Machine-learning estimates for materials that may not exist (not simulated directly).

According to ML-r²SCAN, AuZn<sub>3</sub> [P6<sub>3</sub>/mmc, no. 194] (remark: probably metallic, and in good metals electrons carry most of the heat) has a minimum lattice contribution to the thermal conductivity of 0.713 W m⁻¹ K⁻¹.
At the ML-r²SCAN level, Sr<sub>6</sub>SiO<sub>8</sub> [Fm-3m, no. 225] shows a minimum lattice contribution to the thermal conductivity of 1.14 W m⁻¹ K⁻¹.
At the ML-r²SCAN level, SrAu<sub>4</sub>GaAl<sub>8</sub> [P4mm, no. 99] (remark: probably metallic, and in good metals electrons carry most of the heat) shows a minimum lattice contribution to the thermal conductivity of 0.755 W m⁻¹ K⁻¹.
At the ML-r²SCAN level, C3H5N9O3 [P21] shows a minimum lattice contribution to the thermal conductivity of 1.08 W m⁻¹ K⁻¹.
At the ML-r²SCAN level, Ge<sub>2</sub>Ir<sub>3</sub>PtZn<sub>4</sub> [P-4m2, no. 115] (remark: probably metallic, and in good metals electrons carry most of the heat) shows a minimum lattice contribution to the thermal conductivity of 0.787 W m⁻¹ K⁻¹.
At the ML-r²SCAN level, Sn<sub>10</sub>Pd<sub>8</sub>Rh [F222, no. 22] (remark: probably metallic, and in good metals electrons carry most of the heat) shows a minimum lattice contribution to the thermal conductivity of 0.607 W m⁻¹ K⁻¹.
According to ML-r²SCAN, Sr<sub>2</sub>InO<sub>3</sub>Br [P4/nmm, no. 129] has a minimum lattice contribution to the thermal conductivity of 0.757 W m⁻¹ K⁻¹.
At the ML-r²SCAN level, Be<sub>4</sub>NbAl<sub>3</sub> [P321, no. 150] (remark: probably metallic, and in good metals electrons carry most of the heat) shows a minimum lattice contribution to the thermal conductivity of 2.03 W m⁻¹ K⁻¹.